ML-r2SCAN meta-GGA gives Ta5ScC5 (space group C2/m) a K0 of 270 GPa. ML-r2SCAN+rVV10 gives HfBi2MgTe6 (space group C2/m) a K0 of 27.6 GPa. ML-r2SCAN+U gives W3Be2O8 (space group R-3m) a K0 of 214 GPa. ML-r2SCAN meta-GGA predicts that ordered HoMg1.5Zn4.5Ga3 (space group R-3m) has a K0 of 79 GPa. ML-r2SCAN meta-GGA predicts that SnPd2CdS4 (space group P2/c) has a K0 of 82 GPa. ML-r2SCAN meta-GGA predicts that Sn10RhGe4AsO32 (space group Fmmm) has a K0 of 218 GPa. ML-r2SCAN meta-GGA predicts that ordered Hf0.25Zr0.75Pd3 (space group P4/mmm) has a K0 of 188 GPa. ML-r2SCAN meta-GGA predicts that ZnHg2Cs2GeSe6 (space group C2/c) has a K0 of 21.8 GPa. ML-r2SCAN+D4 gives Hf2ZrAu3Se12 (space group R-3m) a K0 of 33.9 GPa. ML-r2SCAN meta-GGA predicts that Zn17Dy2 (space group P6_3/mmc) has a K0 of 96 GPa. ML-r2SCAN meta-GGA gives Sn4NbTi (space group I4/mcm) a K0 of 92 GPa. ML-r2SCAN meta-GGA predicts that Mg6In5Sb (space group P2/m) has a K0 of 46.3 GPa. ML-r2SCAN+U gives Ca3Ni2O7 (space group Cmc21) a K0 of 144 GPa. ML-r2SCAN+rVV10 predicts that Ag2CaSn2Cl8 (space group C2) has a K0 of 21.4 GPa. ML-r2SCAN meta-GGA gives Ga3Zr12N4 (space group Pmm2) a K0 of 146 GPa. ML-r2SCAN meta-GGA predicts that InTl2Pd2 (space group P-3m1) has a K0 of 78 GPa.